Properties predicted by machine learning for materials that may not exist (not calculations):

compound; symmetry; case; theory; remark; result
U3N5 (uranium nitride); P21/c, no. 14; (001)-oriented surface; ML-r2SCAN meta-GGA; -; workfunction 3.9 eV
KTa0.75Nb0.25O3/PbHfO3 on GdScO3(001); -; -; an ML model of a dielectric-dependent hybrid+SOC; this method failed a lab check; band offset VBM(KTa0.75Nb0.25O3) − VBM(PbHfO3) -0.9 eV